Learned estimates of DFT results for known or invented materials (not calculations)

Cu3Tc on amorphous Al2O3 by ML-r2SCAN (remark: a learned potential made the glass; this method failed a lab check) -> effective work function 4.10 eV
Os₃Si/a-HfO₂ by ML-r2SCAN (remark: a learned potential made the glass; this method failed a lab check) -> effective work function 4.29 eV
PdMn on amorphous SiO2 by ML-r2SCAN (remark: a learned potential made the glass; this method failed a lab check) -> effective work function 4.40 eV
Pd3Ti on amorphous SiO2 by ML-r2SCAN (remark: a learned potential made the glass; this method failed a lab check) -> effective work function 4.35 eV